Compound	Space group	Theory	DOS effective mass md* of the conduction band [mₑ]
Na2CdBr4	Pnma, no. 62	ML-r2SCAN meta-GGA	0.40